Properties predicted by machine learning for real and hypothetical materials (not first-principles results)

[ML-r2SCAN+rVV10 with HSE06 band edges] trigonal Li₂ZrF₆(101̄0) grown on cubic Si(110), fit 4: valence band lineup (Li₂ZrF₆ measured from Si) = -6.25 eV
[ML-r2SCAN+rVV10 with HSE06 band edges] cubic Mg₂Ge(111) grown on α-Zn₂SiO₄(123̄1̄), fit 2: valence band lineup (Mg₂Ge measured from Zn₂SiO₄) = 3.93 eV
[ML-r2SCAN+rVV10 with HSE06 band edges] chalcopyrite MgGeP₂(001) grown on cubic ZnSe(110): valence band lineup (MgGeP₂ measured from ZnSe) = 0.40 eV
[ML-r2SCAN+rVV10 with HSE06 band edges] chalcopyrite CaGeN₂(001) grown on monoclinic Ga₂S₃(010): valence band lineup (CaGeN₂ measured from Ga₂S₃) = -0.12 eV